Approximate values from a learned model for real and hypothetical materials

crystal; space group; case; theory; remark; (0/-1) level relative to the valence band maximum [eV]
triclinic Ba3Nb2O18P4; P-1; H at an interstitial site (H_i); ML-DD-RSH-CAM; further charges may be stable; 6.08
GeSi2As4; I-42m; As vacancy; ML-HSE06; further charges may be stable; 0.31
orthorhombic BaS4SnZn; Fdd2; substitutional K on the Ba site (K_Ba); ML-r2SCAN+rVV10 with HSE06 band edges; further charges may be stable; 0.63
monoclinic As2IrRhTi2; Pm; substitutional Ge on the As site (Ge_As); ML-HSE06; further charges may be stable; 0.01